- amorphous Zr53W33Bi14 oxide: ML-r2SCAN with HSE06's shift (remark: a learned potential made the glass; this method failed a lab check) predicted band gap energy by the Tauc method 4.05 eV
- Zr6PtCu (space group Pm-3), (321) surface: ML-r²SCAN WF 3.46 eV